Surrogate-model predictions

estimated r2SCAN+rVV10 predicts that ScS(100) deposited on ZrPtGe(101) has a work of separation of 1.76 J/m².
estimated r2SCAN+rVV10 predicts that Pnnm CuSe2(010) on P4/mbm Mo3B2(100) has a work of separation of 3.5 J/m².
estimated r2SCAN+rVV10 gives MoSi2(110) deposited on MnIr(112) a work of separation of 4.01 J/m².
estimated r2SCAN+rVV10 gives cubic La(111) deposited on ScPtSb(110) (remark: this method failed a lab check: work of separation) a work of separation of 2.22 J/m².
estimated r2SCAN+rVV10 predicts that LaZn(110) deposited on NdAlO3(0001) (remark: this method failed a lab check: work of separation) has a work of separation of 1.69 J/m².
estimated r2SCAN+rVV10 predicts that tetragonal MoO2(001) deposited on BaSnF6(01-12) (remark: this method failed a lab check: work of separation) has a work of separation of 0.85 J/m².
estimated r2SCAN+rVV10 gives ThSe(100) deposited on Ge(111) (remark: this method failed a lab check: work of separation) a work of separation of 1.65 J/m².
estimated r2SCAN+rVV10 predicts that R-3m PdCoO2(0001) on C2/m BiSe2(100) (remark: this method failed a lab check: work of separation) has a work of separation of 3.08 J/m².
estimated r2SCAN+rVV10 predicts that ZrRu(100) deposited on MgPd(110) has a work of separation of 3.08 J/m².
estimated r2SCAN+rVV10 gives MgPd(111) deposited on PtTe(0001) a work of separation of 1.59 J/m².
estimated r2SCAN+rVV10 predicts that ZrRu(100) deposited on MgF2(100) (remark: this method failed a lab check: work of separation) has a work of separation of 1.01 J/m².
estimated r2SCAN+rVV10 predicts that P-3m1 PtSe2(0001) on F-43m BeS(100) (remark: this method failed a lab check: work of separation) has a work of separation of 0.37 J/m².
estimated r2SCAN+rVV10 gives Ru(0001) deposited on MnAs(10-10) a work of separation of 2.82 J/m².
estimated r2SCAN+rVV10 predicts that Pm-3m NbIr3(111) on P4/mmm CoPt(100) has a work of separation of 4.42 J/m².
estimated r2SCAN+rVV10 predicts that PbZrO3(001) deposited on CaNb2O4(100) has a work of separation of 1.37 J/m².
estimated r2SCAN+rVV10 gives NbAu2(10-11) deposited on SmRh(110) a work of separation of 3.07 J/m².
estimated r2SCAN+rVV10 gives P63mc PbI2(0001) on R-3m AgInO2(01-12) a work of separation of 0.33 J/m².
estimated r2SCAN+rVV10 predicts that Pm-3m Cu3Au(100) on P42/mnm MoO2(101) has a work of separation of 2.01 J/m².
estimated r2SCAN+rVV10 predicts that HfGeO4(112) deposited on YPO4(100) has a work of separation of 1.65 J/m².
estimated r2SCAN+rVV10 gives Pm-3m LaPb3(110) on P42/mnm Ti2N(110) a work of separation of 2.57 J/m².
estimated r2SCAN+rVV10 predicts that RhSi(111) deposited on InGaN2(010) [wurtzite (10-10)] (remark: this method failed a lab check: work of separation) has a work of separation of 3.03 J/m².
estimated r2SCAN+rVV10 predicts that YB12(111) deposited on Ta5N6(0001) has a work of separation of 4.1 J/m².
estimated r2SCAN+rVV10 gives Pm-3m ThRh3(111) on R-3m Pt2Te3(0001) a work of separation of 2.06 J/m².
estimated r2SCAN+rVV10 predicts that Sr(0001) deposited on NiTe2(0001) has a work of separation of 1.48 J/m².
estimated r2SCAN+rVV10 gives a film of Tl(0001) on Nb-terminated NbB2(0001) (remark: this method has passed no lab check, and failed one on pairs that react) a work of separation of 2.39 J/m².
estimated r2SCAN+rVV10 gives Mo3Ge(111) deposited on InS(101) (remark: this method failed a lab check: work of separation) a work of separation of 2.46 J/m².
estimated r2SCAN+rVV10 predicts that P42/mnm IrO2(100) on Fm-3m VN(100) has a work of separation of 2.36 J/m².
estimated r2SCAN+rVV10 predicts that P4/mmm Sr2Nb5O9(001) on P-42m AgIn5Se8(001) (remark: this method failed a lab check: work of separation) has a work of separation of 1.06 J/m².
estimated r2SCAN+rVV10 predicts that CuTe(001) deposited on TaO2(100) has a work of separation of 0.31 J/m².
estimated r2SCAN+rVV10 gives TiTe2(0001) deposited on MgTi2O5(001) (remark: this method failed a lab check: work of separation) a work of separation of 0.31 J/m².
estimated r2SCAN+rVV10 gives Mg(0001) deposited on Ru2B3(10-10) a work of separation of 2.92 J/m².
estimated r2SCAN+rVV10 predicts that P-62m TaN(10-10) on Cmcm ZrTe5(021) has a work of separation of 1.84 J/m².